Machine-learning estimates, not calculations

surrogate HSE06 gives the nearest-neighbour pair of the Cl_C substitutional defect and an extra K atom between lattice sites in 4H-SiC (P63mc) (remark: shallow levels aren't counted) a (0/-1) level measured from the valence band maximum of 3.11 eV.
ML-HSE06 gives a tin atom occupying a hafnium site beside substitutional boron on the hafnium sublattice in baddeleyite-type HfO2 (remark: shallow levels aren't counted) a (+1/0) level measured from the valence band maximum of 0.72 eV.